Surrogate-model predictions

compound  functional  remark  work of separation [J/m²]
Pnma IrGe(011) on Pm-3m HoHg(100)  surrogate r2SCAN+rVV10  -  3.6
P-421c Pd4Se(100) on Pnma LaInO3(100)  surrogate r2SCAN+rVV10  this method failed a lab check: work of separation  1.6
P6/mmm NdGa2(10-11) on P63/mmc Mo2GaC(0001)  surrogate r2SCAN+rVV10  -  3.6
cubic ScPt(110) on a hexagonal PrBr3(10-10) substrate  surrogate r2SCAN+rVV10  this method failed a lab check: work of separation  0.6
cubic DyH2(111) on a hexagonal Sc2O2S(0001) substrate  surrogate r2SCAN+rVV10  this method failed a lab check: work of separation  1.7
I4/mmm Sr2TiO4(110) on P63/mmc LiO(0001)  surrogate r2SCAN+rVV10  -  0.9
Pm-3m Pd3Sn(111) on I4/mmm NbPd3(112)  surrogate r2SCAN+rVV10  -  3.7
F-43m NiMnSb(100) on Im-3m Fe(110)  surrogate r2SCAN+rVV10  -  3.6